Surrogate-model predictions

m-HfO2, Cu_i-F_i complex
functional: ML-estimated HSE06
binding energy for E_F pinned at mid-gap: 0.64 eV

wurtzite ZnO, substitutional Hf on the Zn site adjacent to a vacancy on the O sublattice
functional: ML-HSE06
neutral binding energy: -0.36 eV